Machine-learning estimates, not calculations

Formula  Functional  Remark  Work of separation [J/m²]
Cu3Al(021) [Pmmn]/CsO(011) [Immm]  ML-predicted r²SCAN+rVV10  this method failed a lab check: work of separation  0.5
Ta3B2(100) [P4/mbm]/BeSe(110) [F-43m]  ML-predicted r²SCAN+rVV10  this method failed a lab check: work of separation  1.5
Cd(0001)/ZrO2(001) (tetragonal zirconia structure) interface  ML-predicted r²SCAN+rVV10  this method failed a lab check: a work of adhesion's change between two substrates  0.5
Zr5Si3(10-10) [P63/mcm]/Ti3AlC2(0001) [P63/mmc]  ML-predicted r²SCAN+rVV10  -  4.1
Cmcm YSi(010) on P42/mnm MnO2(100)  ML-predicted r²SCAN+rVV10  this method failed a lab check: work of separation  3.4
PdSb2(111) [Pa-3]/Re(10-10) [P63/mmc]  ML-predicted r²SCAN+rVV10  -  3
Al(110) [Fm-3m]/Nb3Se4(10-10) [P63/m]  ML-predicted r²SCAN+rVV10  -  1.4
Ce(001)/Nb-terminated NbB2(0001) (aluminium diboride type) interface  ML-predicted r²SCAN+rVV10  this method has passed no lab check, and failed one on pairs that react  3.4
V3Sb(100) [Pm-3n]/Rb2PbCl6(110) [Fm-3m]  ML-predicted r²SCAN+rVV10  this method failed a lab check: work of separation  1.8
Mo3Al2C(100) [P4132]/ZrN(100) [Fm-3m]  ML-predicted r²SCAN+rVV10  -  2.7
Pt2Si(101) [I4/mmm]/Zn(0001) [P63/mmc]  ML-predicted r²SCAN+rVV10  -  2.2
Y5Ge3(10-10) [P63/mcm]/CdZnTe2(100) [P-4m2] [zincblende (110)]  ML-predicted r²SCAN+rVV10  this method failed a lab check: work of separation  1.7
RuO2(101) [P42/mnm]/Ir3Si(101) [I4/mcm]  ML-predicted r²SCAN+rVV10  -  2.8
LuIr2(111) [Fd-3m]/Ge4As2Te7(0001) [R-3m]  ML-predicted r²SCAN+rVV10  this method failed a lab check: work of separation  2.1
Nb3S4(10-10) [P63/m]/CaF2(111) [Fm-3m]  ML-predicted r²SCAN+rVV10  this method failed a lab check: work of separation  0.9
TaC(100) [Fm-3m]/TbZn(110) [Pm-3m]  ML-predicted r²SCAN+rVV10  -  2.3